Machine-learning estimates for materials that may not exist (not calculations).

Fe2N3O12Yb [Pnnm], 300 K; ML-r2SCAN+rVV10; isotopically pure lattice thermal conductivity 1.41 W/(m K)
Bi2MgO10P2 [P-1], 300 K; ML-r2SCAN+U; isotopically pure lattice thermal conductivity 2.08 W/(m K)
Ac2C2N4O [C2/c], temperature: 300; ML-r²SCAN; mean lattice thermal conductivity with one isotope of each element at 300 K by the Boltzmann equation in r2SCAN 3.4 W/(m K)
Sr3AsO6 [P3m1], at 300 K; ML-r²SCAN; isotopically pure lattice thermal conductivity 1.59 W/(m K)
Rh2Po2ClBr [Cm], at 300 K; ML-r2SCAN+rVV10; isotopically pure lattice thermal conductivity 5.1 W/(m K)
Ag3O4PdY [C2/m], 300 K; ML-r²SCAN; isotopically pure lattice thermal conductivity 5.0 W/(m K)
KAlTe2PSe [P-1], at 300 K; ML-r²SCAN; isotopically pure lattice thermal conductivity 0.54 W/(m K)
Ge4O3SSe4 [P1], 300 K; ML-r2SCAN+rVV10; isotopically pure lattice thermal conductivity 2.91 W/(m K)
Ca2MgP2 [Cmc21], 300 K; ML-r2SCAN+rVV10; isotopically pure lattice thermal conductivity 4.1 W/(m K)
Mn2NiO8P2 [P21/c], 300 K; ML-r2SCAN+U; isotopically pure lattice thermal conductivity 4.3 W/(m K)
ordered CdTe0.875S0.125 [F-43m]; ML-r2SCAN+rVV10; mean lattice thermal conductivity with one isotope of each element at 300 K by the Boltzmann equation in r2SCAN 3.3 W/(m K)
La3O20V5Y2 [Pnc2], 300 K; ML-r²SCAN; isotopically pure lattice thermal conductivity 1.49 W/(m K)
K3Se6Th2Tl [C2/m], 300 K; ML-r2SCAN+rVV10; isotopically pure lattice thermal conductivity 1.11 W/(m K)
La2S5Sn [Pbam], 300 K; ML-r²SCAN; isotopically pure lattice thermal conductivity 2.31 W/(m K)
B2Ca2MgO6 [C2/m], 300 K; ML-r²SCAN; isotopically pure lattice thermal conductivity 3.7 W/(m K)
AsS3 [R32], 300 K; ML-r2SCAN+rVV10; isotopically pure lattice thermal conductivity 1.03 W/(m K)
Ca2Er10O15S8Ti3 [P21]; ML-r2SCAN+rVV10; mean lattice thermal conductivity with one isotope of each element at 300 K by the Boltzmann equation in r2SCAN 3.06 W/(m K)
GaGeNSr2 [P21/m]; ML-r2SCAN+rVV10; mean lattice thermal conductivity with one isotope of each element at 300 K by the Boltzmann equation in r2SCAN 4.1 W/(m K)
Ba7Ge4 [Fm-3m], 300 K; ML-r²SCAN; isotopically pure lattice thermal conductivity 0.77 W/(m K)
Mg3Se4Sn [P-4n2], temperature: 300; ML-r²SCAN; mean lattice thermal conductivity with one isotope of each element at 300 K by the Boltzmann equation in r2SCAN 3.9 W/(m K)
Ba2KP5Rb2Si [P-1]; ML-r2SCAN+rVV10; mean lattice thermal conductivity with one isotope of each element at 300 K by the Boltzmann equation in r2SCAN 0.84 W/(m K)
K2LiNbSe4 [Fddd], 300 K; ML-r2SCAN+rVV10; isotopically pure lattice thermal conductivity 0.47 W/(m K)
K3MnO3 [P21/c], 300 K; ML-r2SCAN+U; isotopically pure lattice thermal conductivity 1.48 W/(m K)
Mg2S8Sc14Te15 [C2/c], 300 K; ML-r²SCAN; isotopically pure lattice thermal conductivity 1.90 W/(m K)
trirutile F6Fe2Li [P42nm], 300 K; ML-r2SCAN+U; isotopically pure lattice thermal conductivity 3.7 W/(m K)
C4Mn6O24Sr7 [Amm2], 300 K; ML-r²SCAN; isotopically pure lattice thermal conductivity 1.63 W/(m K)
ordered Ba0.875Sr0.125SiO3 [R-3m]; ML-r²SCAN; mean lattice thermal conductivity with one isotope of each element at 300 K by the Boltzmann equation in r2SCAN 1.28 W/(m K)
O24Pb7SrTi4Zr4 [Fmm2]; ML-r²SCAN; mean lattice thermal conductivity with one isotope of each element at 300 K by the Boltzmann equation in r2SCAN 1.26 W/(m K)
N2Nd4S3 [C2/c], 300 K; ML-r²SCAN; isotopically pure lattice thermal conductivity 2.99 W/(m K)
AgIn4GaSe8 [P-42m], at 300 K; ML-r2SCAN+rVV10; isotopically pure lattice thermal conductivity 1.70 W/(m K)
Sr3MgTa2O9 [P-3m1]; ML-r²SCAN; mean lattice thermal conductivity with one isotope of each element at 300 K by the Boltzmann equation in r2SCAN 3.9 W/(m K)
SrCaP3O2N5 [P21/c], at 300 K; ML-r²SCAN; isotopically pure lattice thermal conductivity 2.95 W/(m K)